Machine-learning estimates, not calculations

Q: What does ML-estimated HSE06 give for the Re_Ga–Ba_Ga complex in wurtzite gallium nitride in #186?
A: The E_bind (energy released on pairing) for neutral pair from neutral constituents is 2.33 eV.

Q: What does estimated HSE06 give for interstitial Fe next to interstitial vanadium (V, which isn't a vacancy) in diamond-cubic Ge in Fd-3m?
A: The E_bind (energy released on pairing) for Feᵢ (q = 0) + vanadiumᵢ (q = +1) ⇌ (Feᵢ-vanadiumᵢ) (q = +1) is 0.61 eV.

Task: estimate the ML-predicted HSE06 result for Brᵢ migration in CaF₂ (calcium fluoride) in #225 (fluorite-type, q = +1).
Answer: migration barrier 1.18 eV

Task: estimate the ML-HSE06 result for the Nᵢ–K_Sc complex in bixbyite scandium oxide (remark: shallow levels aren't counted).
Answer: E(0/−) - E_VBM 2.42 eV

Q: What does ML-predicted HSE06 give for Ga on N's site next to Zn on Si's site in Si2N2O in Cmc21 (remark: shallow levels aren't counted)?
A: The E(+/0) - E_VBM is 2.06 eV.

Q: What does ML-predicted r2SCAN give for P migration by the interstitial mechanism in SiC in F-43m (3C, charge +3)?
A: The migration barrier is 2.43 eV.

Q: What does surrogate HSE06 give for the Cl_O–Be_Zr complex in monoclinic zirconia?
A: The E_bind (energy released on pairing) for Be_Zr (q = +1) + Cl_O (q = +2) ⇌ (Be_Zr-Cl_O) (q = +3) is 2.34 eV.

Task: estimate the ML-predicted HSE06 result for the W_Hf–Mn_Zr complex in HfZrO₄ (HZO) in #7 (an ordered alloy).
Answer: E_bind (energy released on pairing) for Mn_Zr (q = -2) + W_Hf (q = 0) ⇌ (Mn_Zr-W_Hf) (q = -2) 0.18 eV